Estimated by a model fitted to DFT

Calculations on I4/mcm Zr2Si(001) on P63/mmc TiSe(10-10) with estimated r²SCAN+rVV10 yield a work of separation of 2.81 J/m².

With estimated r²SCAN+rVV10, we obtain for Fm-3m ScB12(110) on P63/mmc WB2(0001) a work of separation of 6.09 J/m².

With estimated r²SCAN+rVV10, we obtain for P-6m2 NbN(10-10) on Fm-3m LaN(100) (remark: this method failed a lab check: work of separation) a work of separation of 1.45 J/m².

Calculations on Zr$_{3}$Al$_{3}$C$_{5}$(0001) (P6$_{3}$/mmc)/Zr$_{3}$GeO$_{8}$(101) (I-42m) with estimated r²SCAN+rVV10 (remark: this method failed a lab check: work of separation) yield a work of separation of 2.55 J/m².

Calculations on RbGeI$_{3}$(110) (Pm-3m)/ZnGa$_{2}$O$_{4}$(110) (Fd-3m) with estimated r²SCAN+rVV10 yield a work of separation of 0.56 J/m².

Calculations on Pm-3m CsAu(110) on F-43m LiZnN(110) with estimated r²SCAN+rVV10 yield a work of separation of 0.75 J/m².

With estimated r²SCAN+rVV10, we obtain for Fd-3m LiGa(110) on Pm-3m CsPbBr3(100) (remark: this method failed a lab check: work of separation) a work of separation of 0.78 J/m².

With estimated r²SCAN+rVV10, we obtain for TiAl(110) (P4/mmm)/SiTe$_{2}$(0001) (P-3m1) a work of separation of 2.03 J/m².

With estimated r²SCAN+rVV10, we obtain for P6/mmm YB2(10-11) on Pm-3m TlCl(110) (remark: this method failed a lab check: work of separation) a work of separation of 1.07 J/m².

Calculations on Nb$_{5}$Te$_{4}$(110) (I4/m)/MgB$_{2}$(10-10) (P6/mmm) with estimated r²SCAN+rVV10 yield a work of separation of 1.58 J/m².

Calculations on Pd$_{7}$Se$_{2}$(001) (P2$_{1}$/c)/Cs$_{2}$TeBr$_{6}$(111) (Fm-3m) with estimated r²SCAN+rVV10 (remark: this method failed a lab check: work of separation) yield a work of separation of 0.51 J/m².

Calculations on CuPd(110) in contact with Ta$_{2}$Si(112) with estimated r²SCAN+rVV10 (remark: this method has passed no lab check, and failed one on pairs that react) yield a work of separation of 4.01 J/m².

With estimated r²SCAN+rVV10, we obtain for I41/a SrWO4(001) on Fm-3m RbCl(100) a work of separation of 0.31 J/m².

With estimated r²SCAN+rVV10, we obtain for Hf$_{3}$Al$_{3}$C$_{5}$(0001) (P6$_{3}$/mmc)/TiO(20-1) (C2/m) a work of separation of 2.29 J/m².

Calculations on Pm-3m ErMg(110) on P63/mmc Ti3Al(10-10) with estimated r²SCAN+rVV10 yield a work of separation of 2.75 J/m².

With estimated r²SCAN+rVV10, we obtain for TiB$_{2}$(10-11) (P6/mmm)/LaInO$_{3}$(100) (Pnma) (remark: this method failed a lab check: work of separation) a work of separation of 2.22 J/m².

Calculations on Pm-3n Cr3Si(111) on P63/mmc Hf(10-11) with estimated r²SCAN+rVV10 yield a work of separation of 4.97 J/m².

Calculations on LaZn(110) (Pm-3m)/ZnSiN$_{2}$(010) (Pna2$_{1}$) with estimated r²SCAN+rVV10 (remark: this method failed a lab check: work of separation) yield a work of separation of 2.26 J/m².

With estimated r²SCAN+rVV10, we obtain for Ge$_{2}$ON$_{2}$(100) (Cmc2$_{1}$)/MoSe$_{2}$(0001) (P6$_{3}$/mmc) a work of separation of 0.43 J/m².

With estimated r²SCAN+rVV10, we obtain for CuSe$_{2}$(010) (Pnnm)/Nb$_{3}$Te(100) (Pm-3n) a work of separation of 3.09 J/m².

With estimated r²SCAN+rVV10, we obtain for TiAl(001) (P4/mmm)/CaCrO$_{4}$(101) (I4$_{1}$/amd) (remark: this method failed a lab check: work of separation) a work of separation of 3.55 J/m².

With estimated r²SCAN+rVV10, we obtain for Li$_{3}$P(10-10) (P6$_{3}$/mmc)/Rb$_{2}$HgO$_{2}$(101) (I4/mmm) a work of separation of 0.73 J/m².

Calculations on Cmcm ZrSi(001) on I4/mcm Ta5Si3(101) with estimated r²SCAN+rVV10 yield a work of separation of 4.45 J/m².

With estimated r²SCAN+rVV10, we obtain for P4/nmm PaAs2(001) on Pm-3m TaIr3(111) a work of separation of 3.01 J/m².

With estimated r²SCAN+rVV10, we obtain for Ag$_{3}$PS$_{4}$(010) (Pmn2$_{1}$)/HfS$_{2}$(0001) (P-3m1) a work of separation of 0.29 J/m².

Calculations on Pd$_{2}$B(010) (Pnnm)/GaN(110) (F-43m) with estimated r²SCAN+rVV10 (remark: this method failed a lab check: work of separation) yield a work of separation of 2.53 J/m².

With estimated r²SCAN+rVV10, we obtain for Mo$_{2}$N(001) (I4$_{1}$/amd)/Ba$_{3}$MgNb$_{2}$O$_{9}$(01-11) (P-3m1) (remark: this method failed a lab check: work of separation) a work of separation of 3.06 J/m².

Calculations on CoGe$_{2}$(110) (Cmce)/FeNi$_{3}$(110) (Pm-3m) with estimated r²SCAN+rVV10 yield a work of separation of 3.91 J/m².

Calculations on I4/m Ti5Se4(100) on Fm-3m KBr(100) with estimated r²SCAN+rVV10 (remark: this method failed a lab check: work of separation) yield a work of separation of 0.27 J/m².

Calculations on La$_{4}$Ti$_{3}$O$_{12}$(10-14) (R-3)/CdCN$_{2}$(01-12) (R-3m) with estimated r²SCAN+rVV10 yield a work of separation of 0.71 J/m².

With estimated r²SCAN+rVV10, we obtain for P6/mmm LaZn5(10-10) on Cmcm MgTi2O5(110) (remark: this method failed a lab check: work of separation) a work of separation of 1.72 J/m².

With estimated r²SCAN+rVV10, we obtain for ZrGe$_{2}$(001) (Cmcm)/BeSe(110) (F-43m) (remark: this method failed a lab check: work of separation) a work of separation of 0.54 J/m².